Formula & Space group & Theory & Estimated VBM–CBM gap [eV] \\
\hline
BaCaHfO4 & #63 & ML-DFT-HSE06 & 4.96 \\